Surrogate-model predictions

A tellurium substitutional next to an interstitial manganese atom (Te_Si–Mn_i) in elemental silicon was studied in ML-estimated HSE06 hybrid DFT (remark: shallow levels aren't counted), where its (2+/1+) charge transition level below the CBM equals 0.84 eV.
Within estimated HSE06 hybrid DFT, interstitial nitrogen (N_i) diffusion in monoclinic zirconium oxide [P21/c] (q = -1) is found to have a migration barrier of 2.14 eV.